Estimated by a model fitted to DFT

InGaZnO4 [P2/m], Sc_In substitution beside Ca replacing a Ga atom, an ordered alloy
functional: surrogate HSE06
complex binding energy for total charge -1: 0.05 eV